Estimates for ideal, clean interfaces

formula, functional, remark, work of separation [J/m²]
hexagonal Cr₂AlC(0001) grown on tetragonal TiAl₃(112), ML-r²SCAN+rVV10, -, 5.13
CuZn(110) deposited on ZrO₂(1̄11) (baddeleyite type), ML-r²SCAN+rVV10, this method failed a lab check: a work of adhesion's change between two substrates, 0.84
fcc Au(100) grown on vacancy-ordered double perovskite Cs₂ZrCl₆(100), ML-r²SCAN+rVV10, this method failed a lab check: work of separation, 0.23
cubic Fe(110) grown on tetragonal TiH₂(101), ML-r²SCAN+rVV10, -, 3.66
orthorhombic CaTi₂O₄(001) grown on tetragonal YSi₂(103), ML-r²SCAN+rVV10, -, 1.73
Be(0001) on GaPO4(01−12) (berlinite structure), ML-r²SCAN+rVV10, this method failed a lab check: a work of adhesion's change between two substrates, 1.24
fcc Rh(110) grown on cubic SrF₂(110), ML-r²SCAN+rVV10, this method failed a lab check: work of separation, 0.72
P4/mmm CoPt(100) on Fm-3m ZrO2(111), ML-r²SCAN+rVV10, this method failed a lab check: work of separation, 1.36